Estimated by a model fitted to DFT

At the ML-r2SCAN+rVV10 level, Fm-3m Ag(110) grown on I4/mcm TlInTe2(110) (remark: this method failed a lab check: work of separation) shows a work of interfacial separation of 1.17 J/m2.
At the ML-r2SCAN+rVV10 level, F-43m GaAs(111)B grown on P-3m1 Pr2O3(0001) shows a work of interfacial separation of 1.1 J/m2.